Formula, Functional, Remark, Valence band discontinuity ΔEv (positive if higher in the film) [eV]
KMgF3(100) [Pm-3m] grown on KSbTe2(001) [P21/c], ML-r2SCAN+rVV10 with HSE06 band edges, -, -4.61
KMgF3(100) [Pm-3m] grown on GaN(10-10) [P63mc], ML-r2SCAN+rVV10 with HSE06 band edges, -, -3.96
OsAs2(101) [Pnnm] grown on Se(10-10) [P3121], ML-r2SCAN+rVV10 with HSE06 band edges, -, 0.10
Fm-3m Xe(111) on P-3m1 SrZn2As2(0001), ML-r2SCAN+rVV10 with HSE06 band edges, -, -3.73
ZrO2(100) [P42/nmc] grown on MoS2(0001) [R3m], ML-r2SCAN+rVV10 with HSE06 band edges, -, -1.21
Ba4As2O(001) [I4/mmm] grown on RuAs2(010) [Pnnm], ML-r2SCAN+rVV10 with HSE06 band edges, -, 0.45
MgS(100) [Fm-3m] grown on GeSe(001) [Pnma], ML-r2SCAN+rVV10 with HSE06 band edges, -, -1.09
P4/nmm WO3(001) on Pnnm CaCl2(110), ML-r2SCAN+rVV10 with HSE06 band edges, -, -0.67
Sr3SiO5(101) [P4/ncc] grown on InP(110) [F-43m], ML-r2SCAN+rVV10 with HSE06 band edges, -, -1.81
Cu2HgSiSe4(010) [Pmn21] grown on TiS3(10-1) [P21/m], ML-r2SCAN+rVV10 with HSE06 band edges, -, -0.03
"DyCl3(010) [Cmcm] grown on SnO2(101) [P42/mnm], fit 2", ML-r2SCAN+rVV10 with HSE06 band edges, 4f levels left out, -0.01
Zn3Mo2O9(001) [P21/m] grown on NdSe2(100) [P21/c], ML-r2SCAN+rVV10 with HSE06 band edges, 4f levels left out, -2.70
Mg2V2O7(001) [P-1] grown on GaAs(110) [F-43m], ML-r2SCAN+rVV10 with HSE06 band edges, -, -3.63
SrHCl(001) [P4/nmm] grown on CdSiAs2(101) [I-42d], ML-r2SCAN+rVV10 with HSE06 band edges, -, -2.19
BaTe3(001) [P-421m] grown on Nb2O5(100) [C2/c], ML-r2SCAN+rVV10 with HSE06 band edges, -, 2.58
Pmc21 ScAlN2(010) [wurtzite (10-10)] on F-43m GaAs(110), ML-r2SCAN+rVV10 with HSE06 band edges, -, -1.80